Machine-learning estimates, not calculations

{"formula": "wurtzite ZnO", "case": "Ga on Zn's site next to Y on Zn's site", "xc": "ML-HSE06", "binding energy (positive if they attract) (Fermi level at mid-gap) [eV]": -0.43}
{"formula": "SiC", "sg": "P63mc", "case": "Co migration by the interstitial mechanism, 4H, charge +1", "xc": "surrogate r2SCAN", "migration energy [eV]": 2.22}
{"formula": "zinc-blende InP", "case": "+1 state of Mn interstitial", "xc": "ML-estimated r2SCAN", "migration barrier [eV]": 0.66}
{"formula": "Sc2O3", "case": "Ca substituting Sc and migrating via a Sc vacancy in the -4 charge state, bixbyite", "xc": "ML-predicted r2SCAN", "migration barrier [eV]": 2.62}
{"formula": "ZnSe", "sg": "F-43m", "case": "Zr_i, q = +4, zinc-blende", "xc": "estimated HSE06", "energy barrier for diffusion (excluding formation) [eV]": 1.72}
{"formula": "wurtzite BeO", "case": "complex of a vacancy on the O sublattice and one Si atom in place of a host Be atom at nearest-neighbour separation", "xc": "ML-predicted HSE06", "energy released by the reaction Si_Be(+2) + v_O(+2) → Si_Be–v_O(+4) [eV]": -2.78}
{"formula": "m-HfO2", "case": "sodium atom at an interstitial site beside substitutional niobium on the hafnium sublattice", "xc": "surrogate HSE06", "energy released by the reaction Nb_Hf(0) + Na_i(+1) → Nb_Hf–Na_i(+1) [eV]": 0.18}
{"formula": "InGaZnO4", "sg": "P2/m", "case": "Mg on Ga's site next to interstitial O, an ordered alloy", "xc": "estimated HSE06", "remark": "shallow levels aren't counted", "ε(0/-1) referenced to the valence band edge [eV]": 1.37}
{"formula": "wurtzite GaN", "sg": "P63mc", "case": "single Ni interstitial immediately neighbouring substitutional Ca on the Ga site", "xc": "surrogate HSE06", "remark": "shallow levels aren't counted", "+1/0 level relative to the VBM [eV]": 1.48}
{"formula": "ZrO2", "sg": "P42/nmc", "case": "interstitial W diffusion, tetragonal, charge +3", "xc": "surrogate r2SCAN", "migration barrier [eV]": 2.3}
{"formula": "rhombohedral LaAlO3", "sg": "R-3c", "case": "C on La's site next to N on O's site", "xc": "ML-predicted HSE06", "remark": "shallow levels aren't counted", "thermodynamic 0/-2 level above the valence band [eV]": 3.63}
{"formula": "alpha-Al2O3", "case": "extra Cu atom between lattice sites as a nearest neighbour of one Ge atom in place of a host Al atom", "xc": "ML-estimated HSE06", "binding energy at E_F = the valence band's top [eV]": -1.41}